Surrogate-model predictions

ML-estimated HSE06 gives B substituting for C with a single Ag atom replacing Si as its nearest neighbour in 4H-SiC (remark: shallow levels aren't counted) a ε(0/-1) − E_V of 1.19 eV.

ML-estimated HSE06 predicts that Hf on B's site next to interstitial H in h-BN (P63/mmc) (remark: shallow levels aren't counted) has a ε(+2/0) above the valence band maximum of 1.68 eV.

surrogate HSE06 gives one Na atom in place of a host In atom paired with B substituting for In at nearest-neighbour distance in zinc-blende InP (remark: shallow levels aren't counted) a position of the 0/-1 level above the VBM of 0.22 eV.

ML-HSE06 predicts that the W_Zr-Li_i complex in HfZrO4 (Pc) (an ordered alloy) (remark: shallow levels aren't counted) has a -2/-3 ionization level above the VBM of 5.2 eV.

ML-predicted HSE06 predicts that interstitial Ni next to an extra, interstitial Ni atom in bixbyite Y2O3 (remark: shallow levels aren't counted) has a ε(-1/-2) above the valence band maximum of 5.37 eV.

ML-estimated HSE06 gives a complex of a missing Hf atom and an O atom at an interstitial site in monoclinic HfO2 (remark: shallow levels aren't counted) a thermodynamic -4/-6 level above the valence band of 3.42 eV.

ML-HSE06 predicts that B on Ga's site next to interstitial Fe in zinc-blende GaAs (F-43m) (remark: shallow levels aren't counted) has a +1/0 charge-state transition energy above the VBM of 0.79 eV.

estimated HSE06 gives sulfur in place of one oxygen atom paired with interstitial carbon in α-Al2O3 (remark: shallow levels aren't counted) a ε(0/-1) − E_V of 5.37 eV.

surrogate HSE06 predicts that Re on the Zn site paired with a Sn_Zn substitution in wurtzite ZnO (P63mc) (remark: shallow levels aren't counted) has a transition level above valence band (+5/+4) of 0.57 eV.

ML-HSE06 predicts that B on In's site next to Zr on In's site in bixbyite In2O3 (remark: shallow levels aren't counted) has a ε(+2/+1) − E_V of 0.42 eV.

ML-HSE06 predicts that Mn on Al's site next to interstitial H in wurtzite AlN (remark: shallow levels aren't counted) has a ε(+2/+1) above the valence band maximum of 0.48 eV.

ML-predicted HSE06 gives the W_Si-Zr_Hf pair in zircon-type HfSiO4 (remark: shallow levels aren't counted) a transition level above valence band (+2/+1) of 3.43 eV.

estimated HSE06 predicts that Hf occupying one Be site paired with a vacancy left by a missing Be atom at nearest-neighbour distance in α-BeO (remark: shallow levels aren't counted) has a +1/0 level relative to the VBM of 1.45 eV.

ML-HSE06 gives substitutional Ga on the Si sublattice beside Ag replacing a Si atom in alpha-quartz SiO2 (remark: shallow levels aren't counted) a ε(+1/0) − E_V of 0.5 eV.

ML-estimated HSE06 gives P on S's site next to P on S's site in bulk 2H-WS2 (remark: shallow levels aren't counted) a ε(0/-1) above the valence band maximum of 0.51 eV.

ML-estimated HSE06 predicts that La substituting for Ga in the first coordination shell of the La-on-Ga substitution in β-Ga2O3 (C2/m) (remark: shallow levels aren't counted) has a ε(+1/0) above the valence band maximum of 0.66 eV.

ML-predicted HSE06 gives the nearest-neighbour configuration of the F_i defect and the Cd-on-Sn substitution in alpha-SnO (remark: shallow levels aren't counted) a transition level above valence band (+1/-1) of 0.09 eV.

ML-estimated HSE06 gives the first-neighbour pair formed by Sc occupying one In site and a single B atom replacing In in crystalline InGaZnO4, with Ga and Zn ordered in rows (remark: shallow levels aren't counted) a thermodynamic charge transition level (+1/0) from the valence band of 0.44 eV.

surrogate HSE06 predicts that Se on O's site next to interstitial F in anatase TiO2 (I41/amd) (remark: shallow levels aren't counted) has a +1/-1 level relative to the VBM of 2.14 eV.

ML-predicted HSE06 predicts that interstitial F paired with substitutional Ga on the Ge site at nearest-neighbour distance in rutile GeO2 (remark: shallow levels aren't counted) has a -1/-2 thermodynamic level (from VBM) of 1.61 eV.

surrogate HSE06 predicts that the Sr_Sc substitutional defect adjacent to Mg substituting for Sc in bixbyite Sc2O3 (remark: shallow levels aren't counted) has a ε(0/-1) above the valence band maximum of 1.2 eV.

surrogate HSE06 gives As on Zn's site next to Y on Zn's site in zinc-blende ZnSe (remark: shallow levels aren't counted) a location of ε(+2/+1) above the valence band edge of 1.3 eV.

surrogate HSE06 gives the P_O substitutional defect directly beside one Cl atom in place of a host O atom in monoclinic ZrO2 (remark: shallow levels aren't counted) an energy of the +2/0 transition above the valence band top of 2.5 eV.

surrogate HSE06 gives a Mn_i interstitial beside substitutional Y on the La sublattice in hexagonal La2O3 (remark: shallow levels aren't counted) a ε(+1/0) above the valence band maximum of 3.53 eV.